Compound, Space group, System, Method, Remark, Result
monoclinic Na4Rb3FrGe4S12, C2/c, -, ML-r2SCAN+rVV10, -, mean electron effective mass 0.69 electron masses
orthorhombic BeSiN2, Pna2_1, N-on-Si antisite, ML-HSE06 hybrid DFT, further charges may be stable, transition level above valence band (+1/0) 2.60 eV
Ca2PtO4, Imma, -, ML-r2SCAN meta-GGA, -, mean electron effective mass 1.17 electron masses
orthorhombic GaOF, Cmcm, -, ML-r2SCAN+U+rVV10 and HSE06, -, electronic permittivity 2.81
orthorhombic Al5As3S3, Pmm2, "arsenic–sulfur anti-site defect pair, charge: 0", ML-r2SCAN meta-GGA, -, energy to exchange two nearby atoms 0.96 eV
trigonal Cr5Zr10Na10Te12S18, P-3m1, (01-14) surface plane, ML-r2SCAN+U+rVV10, -, work function 4.23 eV
tetragonal Pt12MnHf3, P4/mmm, -, ML-r2SCAN meta-GGA, -, plasma frequency 3.37 eV
bilayer OsS2, -, -, ML-r2SCAN+rVV10, this method failed a lab check, work of separation 0.448 J/m²
orthorhombic ZrLu2O5, Pnma, (101) surface plane, an ML model of the study of adsorption in HSE06+D4 (starting from r2SCAN's structures), -, adsorption energy of F by HSE06+D4 0.54 eV
tetragonal Ti2Ta2TeO4, I4, "neutral Ta vacancy, Ta-rich", ML-r2SCAN+rVV10, -, formation energy 1.97 eV
monoclinic SnPtCa2O6, P2_1/c, C incorporated on the O sublattice, ML-r2SCAN with HSE06 band edges, further charges may be stable, transition level above valence band (+1/0) 1.39 eV
C2/c NdNbO4(22-1) on P63mc ZnO(10-10), -, -, ML-r2SCAN+rVV10, this method failed a lab check, work of separation 1.57 J/m²
orthorhombic PtTiS4, Pbcm, "S-on-Pt antisite, under the most favorable growth conditions for the defect", ML-r2SCAN+rVV10 with HSE06 band edges, further charges may be stable, formation energy with Fermi level in mid gap 1.12 eV
monoclinic GaScNd4As3N3, Cc, Nd interstitial, ML-HSE06 hybrid DFT, further charges may be stable; 4f levels left out, transition level above valence band (+1/0) 0.98 eV
ZrSiTe/ML PbI2 junction, -, -, ML-r2SCAN+rVV10 with HSE06 band edges, this method failed a lab check, electron barrier 0.71 eV
Mg0.1875Cd0.0625Zn0.75O/Al0.875Ga0.125N heterostructure on In0.3125Al0.6875N(0001), -, -, ML-HSE06 with spin–orbit coupling, this method failed a lab check, hole barrier from the first layer into the second 0.35 eV
Fe3Pt/Ge(100) Schottky contact, -, -, ML-r2SCAN with HSE06 band edges, this method failed a lab check, electron barrier 0.58 eV
orthorhombic Hg3Zn2Mg6Te9S3, Pnnm, (010) surface plane, ML-r2SCAN+rVV10, -, ionization potential 5.48 eV
ZrRu2 on CdSe(000-1), -, -, ML-r2SCAN with HSE06 band edges, this method failed a lab check, electron barrier 0.13 eV
β-Al0.25In0.5Ga1.25O3/β-Al0.75Ga1.25O3 heterostructure on β-AlIn0.25Ga0.75O3(001), -, -, an ML model of a dielectric-dependent hybrid with spin–orbit coupling, this method failed a lab check, electron barrier from the first layer into the second 0.86 eV
monoclinic SnSc2S4, P2_1/c, -, ML-r2SCAN meta-GGA, -, mean electron effective mass 1.05 electron masses
triclinic C19H21NO3, P1, -, ML-r2SCAN meta-GGA, -, electronic permittivity 2.72
Ge/In0.375Ga0.625P0.9375Sb0.0625 heterostructure on GaAs(001), -, -, ML-HSE06 with spin–orbit coupling, this method failed a lab check, hole barrier from the first layer into the second 0.77 eV
triclinic PbCa3KCsS5, P-1, -, ML-r2SCAN and r2SCAN+rVV10, -, static dielectric constant 15.1